Estimates, from a fitted model

ML-estimated highest zone-center phonon frequency [cm⁻¹]:
SiH4NClO6 is 3500
Be₂Ge₆H₆O₁₁ is 2200
Mo₀.₀₅Rh₀.₉₅O₂ is 730
HgAg₃In₅S₁₀ is 340
Sr₀.₈Eu₀.₂P₂ is 460
RbSbW0.7Mo0.3O6 (space group Fd-3m) is 1000
PrSmO₃ is 560
HfAs₂O₇ (hafnium pyroarsenate) is 1000
Ca₇H₁₂Br₂ is 1200
ordered MnSn₀.₅Ge₀.₅C₂ is 1000
Nd₀.₃La₁.₇MgSnO₆ is 690
Li₀.₄La₂Cu₀.₆O₄ is 660
Dy₂₁Cs₆O₃₄Cl is 660
Eu₀.₇Er₀.₃Cl₃ is 300
Gd₂Ti₃Rb₂O₁₀ is 840
RhC₆ is 1600
BiN₃W is 900
CsSi2Au is 510
NiCa₂TeS₆ is 410
SbO is 560
BeTa₂Ba₃O₉ (space group P-3m1) is 880
In₃.₈₉C₂.₇₄N₀.₂₆ (space group R-3m) is 830
Ta₄Ca₉As₉NO₄ is 690
Cd₅CsCl₁₁ is 280
Zn₃SeO₆ is 870
Li₀.₂₃Nd₂Cu₀.₇₇O₄ is 630
InNi₂AsO₆ is 790
EuReMgH11 is 2100
CuLiC₂ is 2000
Zn₃Mn₄KF₁₅ is 540
CsAsOF₄ (space group Pnma) is 910
ZnP₂O₄ is 1100